Estimated by a model fitted to DFT

estimated HSE06 run on wurtzite zinc(II) oxide, Zn-F pair (Znᵢ–F_O) (remark: shallow levels aren't counted) finished: (+3/+1) thermodynamic transition level above the valence band edge = 2.13 eV
surrogate HSE06 run on diamond cubic elemental silicon (space group Fd3̄m, No. 227), Al-vacancy complex (V_Si–Al_Si) (remark: shallow levels aren't counted) finished: (−1/−2) thermodynamic transition level above the valence band edge = 1.08 eV
surrogate HSE06 run on monoclinic gallia, Ni-Na pair (Niᵢ–Naᵢ) finished: E_bind for Naᵢ⁺¹ + Niᵢ⁺² -> (Naᵢ-Niᵢ)⁺³ (positive means attraction) = -0.64 eV
ML-HSE06 run on HfO2 (space group Pca21), Be on Hf's site next to Ta on Hf's site finished: E_bind for Be_Hf⁺¹ + Ta_Hf⁺¹ -> (Be_Hf-Ta_Hf)⁺² (positive means attraction) = 0.32 eV
ML-estimated r2SCAN run on InGaAs₂ (space group P4̄m2, No. 115), diffusion of interstitial Zn, ordered zinc-blende, charge state 0 finished: migration barrier = 0.57 eV
ML-estimated r2SCAN run on indium(III) phosphide (InP) (space group F4̄3m, No. 216), diffusion of interstitial Ru, zinc-blende, charge state 0 finished: migration barrier = 0.91 eV
estimated HSE06 run on wurtzite aluminium nitride, Zr-O pair (Zr_Al–O_N) (remark: shallow levels aren't counted) finished: (+1/0) thermodynamic transition level below the conduction band edge = 1.34 eV
surrogate HSE06 run on cubic yttrium(III) oxide, Zn-S pair (Zn_Y–S_O) (remark: shallow levels aren't counted) finished: (+5/+3) thermodynamic transition level above the valence band edge = 0.44 eV
estimated r2SCAN run on zinc(II) selenide (ZnSe) (space group F4̄3m, No. 216), diffusion of interstitial W, zinc-blende, charge state +2 finished: migration barrier = 1.21 eV
surrogate HSE06 run on anatase (titania), Na-Y pair (Naᵢ–Y_Ti) finished: E_bind for Y_Ti⁰ + Naᵢ⁺¹ -> (Y_Ti-Naᵢ)⁺¹ (positive means attraction) = 0.02 eV
ML-HSE06 run on beta-Si3N4 (space group P63/m), vacancy of Si next to interstitial Li finished: E_bind for V_Si⁻³ + Liᵢ⁺¹ -> (V_Si-Liᵢ)⁻² (positive means attraction) = 4.13 eV
ML-predicted HSE06 run on alpha-quartz silicon dioxide (space group P3₂21, No. 154), Na-F pair (Naᵢ–F_O) (remark: shallow levels aren't counted) finished: (+2/0) thermodynamic transition level above the valence band edge = 3.79 eV
ML-estimated HSE06 run on 4H-SiC (space group P63mc), P on Si's site next to interstitial K finished: E_bind for EF = Ev + Eg/2 (positive means attraction) = -0.48 eV
ML-HSE06 run on cubic indium sesquioxide, F-S pair (Fᵢ–S_O) finished: E_bind for S_O⁺⁴ + Fᵢ⁻¹ -> (S_O-Fᵢ)⁺³ (positive means attraction) = 1.78 eV
ML-estimated HSE06 run on monoclinic ZrO2 (space group P21/c), Hf on Zr's site next to interstitial N (remark: shallow levels aren't counted) finished: (+3/+2) thermodynamic transition level above the valence band edge = 1.07 eV
surrogate HSE06 run on tetragonal germanium oxide, Te-Te pair (Te_O–Te_O) (remark: shallow levels aren't counted) finished: (+6/+4) thermodynamic transition level above the valence band edge = 0.08 eV
surrogate HSE06 run on hafnium zirconate (HfZrO₄) (space group Pc, No. 7), Ti-As pair (Ti_Hf–As_Zr), ordered alloy phase (remark: shallow levels aren't counted) finished: (+2/+1) thermodynamic transition level above the valence band edge = 0.51 eV
estimated HSE06 run on C (space group Fd-3m), Sn on C's site next to Zr on C's site (remark: shallow levels aren't counted) finished: (+2/+1) thermodynamic transition level above the valence band edge = 0.41 eV
surrogate HSE06 run on germanium-I, Te-Ag pair (Te_Ge–Ag_Ge) finished: E_bind for Ag_Ge⁻¹ + Te_Ge⁺² -> (Ag_Ge-Te_Ge)⁺¹ (positive means attraction) = 1.19 eV
estimated HSE06 run on zinc blende gallium(III) antimonide (space group F4̄3m, No. 216), Si-Cu pair (Si_Ga–Cu_Ga) finished: E_bind for Cu_Ga⁻² + Si_Ga⁺¹ -> (Cu_Ga-Si_Ga)⁻¹ (positive means attraction) = 0.46 eV
estimated r2SCAN run on W (space group Im-3m), Be migration by the vacancy mechanism, bcc, on W's site, paired with a vacancy of W finished: migration barrier = 1.79 eV
ML-predicted HSE06 run on alpha-SnO (space group P4/nmm), Ga on Sn's site next to Mg on Sn's site (remark: shallow levels aren't counted) finished: (+1/−1) thermodynamic transition level above the valence band edge = 0.14 eV
surrogate HSE06 run on theta-aluminium oxide, Y-F pair (Y_Al–F_O) finished: E_bind for F_O⁻¹ + Y_Al⁰ -> (F_O-Y_Al)⁻¹ (positive means attraction) = 1.21 eV
ML-HSE06 run on zircon (ZrSiO₄), Sn-F pair (Sn_Zr–F_O) finished: E_bind for EF = Ev + Eg/2 (positive means attraction) = 0.1 eV
ML-estimated HSE06 run on wurtzite gallium(III) nitride (space group P6₃mc, No. 186), Cu-Ta pair (Cuᵢ–Ta_Ga) finished: E_bind for Ta_Ga⁰ + Cuᵢ⁺¹ -> (Ta_Ga-Cuᵢ)⁺¹ (positive means attraction) = 1.03 eV
estimated HSE06 run on InGaZnO4 (indium gallium zinc oxide) (space group P2/m, No. 10), pair made of a K atom occupying a Zn lattice site and a Sn atom occupying a Ga lattice site, an ordered alloy (remark: shallow levels aren't counted) finished: (+2/+1) thermodynamic transition level above the valence band edge = 0.3 eV
surrogate HSE06 run on zinc blende ZnS, N-Nb pair (Nᵢ–Nb_Zn) finished: E_bind for EF = Ev + Eg/2 (positive means attraction) = 1.18 eV
surrogate HSE06 run on fluorite calcium difluoride, vacancy-In pair (V_Ca–In_Ca) finished: E_bind for In_Ca⁺¹ + V_Ca⁻² -> (In_Ca-V_Ca)⁻¹ (positive means attraction) = 0.89 eV
ML-r2SCAN run on stannic oxide (SnO₂) (space group P4₂/mnm, No. 136), diffusion of interstitial Fe, rutile, charge state +3 finished: migration barrier = 0.64 eV
estimated HSE06 run on rock salt magnesia, Zn-La pair (Zn_Mg–La_Mg) (remark: shallow levels aren't counted) finished: (+2/+1) thermodynamic transition level above the valence band edge = 0.56 eV
ML-HSE06 run on disilicon dinitride oxide (Si₂N₂O) (space group Cmc2₁, No. 36), Cl-Cl pair (Cl_N–Cl_N) (remark: shallow levels aren't counted) finished: (+2/0) thermodynamic transition level above the valence band edge = 3.56 eV
ML-HSE06 run on Cu2O (space group Pn-3m), Ga migration by the interstitial mechanism, cuprite, charge +1 finished: migration barrier = 0.56 eV